Machine-learning estimates for possibly hypothetical materials (not simulated directly)

We ran ML-hybrid DFT (HSE06) on PdSeO4 (Cc) and found that its predicted VBM–CBM gap is 3.09 eV. When C32H26V2N4O10 (P-1) is calculated with ML-r2SCAN+rVV10, the predicted VBM–CBM gap is 2.16 eV. When the lead zirconium oxide Pb3ZrO5 (Pmma) is calculated with ML-hybrid DFT (HSE06), the ε_∞ is 5.19. When the (001) surface plane of Ca7Mg16GeSb16 (C2/m) is calculated with ML-DFT (r2SCAN), the IP is 4.10 eV.